Neural-network predictions:

[ML-r2SCAN meta-GGA] PtAgB (space group R-3m): Young's modulus E = 124 GPa
[ML-r2SCAN meta-GGA] CaPd(BO3)2 (space group R-3): Young's modulus E = 163 GPa
[ML-r2SCAN meta-GGA] TiCu3Si3 (space group Cmcm): Young's modulus E = 198 GPa
[ML-r²SCAN+rVV10] IrZn15Bi8As8 (space group C2): Young's modulus E = 55 GPa
[ML-DFT (PBEsol)] Ni2BeGa (space group P4/mmm): Young's modulus E = 156 GPa
[ML-r²SCAN+U] Sr3NiSi2O8 (space group R-3m): Young's modulus E = 160 GPa
[ML-r2SCAN meta-GGA] ThAuZr (space group P-62m): Young's modulus E = 93 GPa
[ML-DFT (PBEsol)] SrZr5N6 (space group Pmmm): Young's modulus E = 362 GPa
[ML-DFT (PBEsol)] Ti3Si3As2Te (space group Pmmn): Young's modulus E = 192 GPa
[ML-r2SCAN meta-GGA] ScCoGa3 (space group P-1): Young's modulus E = 124 GPa
[ML-r2SCAN meta-GGA] CoNb2 (space group Fmmm): Young's modulus E = 186 GPa
[ML-r2SCAN meta-GGA] KPb2Hg2V3O12 (space group I41/acd): Young's modulus E = 65 GPa
[ML-r²SCAN+rVV10] Ba9ZrBi3S2O21 (space group C2/c): Young's modulus E = 107 GPa
[ML-r2SCAN meta-GGA] Ag5Cl (space group P-3m1): Young's modulus E = 48.7 GPa
[ML-r²SCAN+rVV10] LiCrSe2 (space group I-4m2): Young's modulus E = 90 GPa
[ML-r²SCAN+rVV10] ordered CdSe0.2S0.8 (space group I-4m2): Young's modulus E = 43.1 GPa